Machine-learning estimates, not calculations

- P4/mbm Hf3Si2(100)/Pnnm Zr2Se(110) interface: surrogate r²SCAN+rVV10 separation work 3.98 J/m^2